Estimates, from a fitted model

ML-estimated hardness [GPa]
Nb₀.₅₅Mn₂.₄₅, 7.5
B₄FeLu, 21
Ni₁.₀₄Al₁.₈₈Ga₀.₀₅, 10
C₁₃Hf₉SnZr₅, 19
V3N, 10
CoGePd, 4.8
Mn₂.₆₆Rh₅B₁.₈Si₀.₂, 6.5
GdNi₃Si, 5.8
Fe₀.₉Ni₀.₁As (Pnma, no. 62), 7.7
CrCu₂Ga, 2.9
BeO₅Ti₄, 12
C₆Ta₅V, 35
Au₂Fe₂Gd, 3.1
Zr6Si5Sn5, 6.5
Pt₀.₉Au₀.₁, 1.3
HfSrTe₃ (Pnma, no. 62), 1.8